YSiB (P-6m2, hexagonal), (0001) surface plane by an ML model of the study of adsorption in HSE06+D4 (starting from r2SCAN's structures) → H adsorption energy (HSE06+D4) -1.3 eV
Ho2V2C3 (C2/m), (001) surface by an ML model of the study of adsorption in HSE06+D4 (starting from r2SCAN+rVV10's structures) → H adsorption energy (HSE06+D4) -1.4 eV
Sn2TaTi2C2 (P-3m1, trigonal), (0001) surface plane by ML-RPBE → ΔE_Cl (RPBE) -0.2 eV
Bi35Cu35CdO (Pm, monoclinic), (001) surface plane by ML-r²SCAN → r²SCAN adsorption energy of Cl -0.6 eV
RhFePrAs2 (P4/nmm, tetragonal), (112) surface plane by ML-RPBE → ΔE_N (RPBE) 0.4 eV
Ir3Ga (I4/mmm, tetragonal), (112) surface plane by ML-RPBE → OH adsorption energy (RPBE) 0.4 eV
Cs3As3Au8 (P2/m, monoclinic), (11-1) surface plane by ML-RPBE → ΔE_N (RPBE) 1.7 eV
MgB2 (P6/mmm, hexagonal), (10-11) surface plane by ML-BEEF-vdW, on RPBE's structures → BEEF-vdW hydrogen adsorption energy E_ads -0.8 eV
Cu2Co (I41md, tetragonal), (110) surface plane by an ML model of the study of adsorption in HSE06+D4 (starting from r2SCAN's structures) → ΔE_ads(NH3) at the HSE06-D4 level -0.9 eV
AgFe6Zn12Y (P21/m, monoclinic), (101) surface plane by ML-RPBE → CO adsorption energy (RPBE) -1.2 eV
C11S12 (P-1, triclinic), (001) surface plane by ML-RPBE → ΔE_H (RPBE) 0.6 eV
FeAs (F-43m, cubic), (110) surface plane by an ML model of the study of adsorption in HSE06 (starting from r2SCAN's structures) → hybrid-DFT (HSE06) adsorption energy for *H 0.0 eV
TiZr4N5 (R-3m, rhombohedral), (10-110) surface plane by an ML model of the study of adsorption in HSE06 (starting from r2SCAN's structures) → hybrid-DFT (HSE06) adsorption energy for *H -0.4 eV
Sn4Fe4Ce3 (Immm, orthorhombic), (001) surface plane by ML-RPBE → ΔE_N (RPBE) -1.7 eV
FeNiO2 (R-3m, rhombohedral), (10-14) surface plane by an ML model of the study of adsorption in HSE06+D4 (starting from r2SCAN's structures) → O adsorption energy (HSE06+D4) 1.8 eV
Y2Sr2Se5 (P21/m, monoclinic), (001) surface plane by an ML model of the study of adsorption in HSE06 (starting from r2SCAN's structures) → hybrid-DFT (HSE06) adsorption energy for *O 1.3 eV